{"formula": "Na3Sc2PuSe6", "sg": "P-1", "xc": "ML-r²SCANh", "remark": "without LO-TO splitting", "highest phonon wavenumber at q = 0 (without LO–TO splitting) [1/cm]": 250}
{"formula": "Rb5Bi4SbSe2S8", "sg": "R-3m", "xc": "ML-r²SCAN+rVV10", "modulus of rigidity (G) [GPa]": 24.9}
{"formula": "Th", "sg": "P6_3/mmc", "case": "(10-10) surface", "xc": "ML-r²SCAN", "vacuum work function [eV]": 3.37}
{"formula": "In2O3", "sg": "Ia-3", "case": "Cl at the O position", "xc": "ML-HSE", "remark": "further charges may be stable", "(1+/0) defect level above the top of the valence band [eV]": 2.60}
{"formula": "bilayer PbSb2O4", "xc": "ML-r²SCAN+rVV10", "remark": "this method failed a lab check", "work of adhesion [J/m^2]": 0.354}
{"formula": "Li8Mg3Ca3Si4N12", "sg": "P2", "xc": "ML-r²SCAN", "bulk modulus K [GPa]": 114}
{"formula": "Nb3Au2 on an AlGaN2(000-1) substrate", "xc": "ML-r²SCAN with HSE06 band edges", "remark": "this method failed a lab check", "n-type barrier height [eV]": 1.96}
{"formula": "Hf3MnIn2C2", "sg": "P3m1", "xc": "ML-r²SCAN", "bulk resistivity at room temperature [uOhm cm]": 29.7}